None of the values below was calculated or measured; each is a machine-learned estimate of what the named method would yield. Some random noise has been added.

The predicted pairing energy for neutral defects (> 0 is attractive) for interstitial Zr next to interstitial Zr in wurtzite ZnO (P63mc), using surrogate HSE06, is about -0.4 eV.
Our surrogate HSE06 estimate of the complex binding energy for neutral pair from neutral constituents (> 0 is attractive) for the vacancy-Cd pair (V_{Ge}–Cd_{Ge}) in α-quartz GeO₂ (P3₁21, trigonal) is 4.0 eV.
The surrogate HSE06 binding energy (positive if they attract) (between neutral defects) for a nearest-neighbor Sb_O–Sb_O pair in B4 ZnO is 1.4 eV.
At the surrogate r2SCAN level, the interface segregation energy for one Cu atom in an interstitial position at the interface of Y₂In on Si(111) (remark: an idealized interface) is about -2.32 eV.
Result for one Al atom in place of a host Si atom at the NiAl (CsCl type)/Si(110) interface (remark: an idealized interface), surrogate r2SCAN level, bulk-to-interface segregation energy: about -1.5 eV.
Applied to Os(0001) on BeO(112̄0) with O at 0.67 monolayer coverage trapped beneath the film (remark: not checked against measurements), surrogate r2SCAN gives the work of separation (relaxed, with the impurity staying on whichever surface gives the lower energy) as about 0.3 J m-2.
